# ML estimates (not calculations)

* melt-quenched amorphous Si0.72Ta0.28OxNy (N/(N+O) = 0.05): ML-r²SCAN (remark: a learned potential made the glass) ΔE_f -2.79 eV atom⁻¹
* amorphous La55Al36Si6Ti3 oxide: ML-r²SCAN (remark: a learned potential made the glass) ΔE_f -3.44 eV atom⁻¹
* melt-quenched amorphous As49Se15Te36: ML-r2SCAN+D3 (remark: a learned potential made the glass) ΔE_f 0.09 eV atom⁻¹
* amorphous As54Si16Ga30: ML-r2SCAN+D3 (remark: a learned potential made the glass) ΔE_f -0.39 eV atom⁻¹